Crystal  Symmetry  Functional  Predicted energy gap [eV]
Ni20Ga3B6  No. 44  ML-r2SCAN meta-GGA  0.0
V3MoNb2C4  No. 166  ML-r2SCAN meta-GGA  0.0
Li2BiSbSe2S2  R-3m  ML-r2SCANh  1.5
SrTe6  No. 70  ML-r2SCAN+rVV10  0.0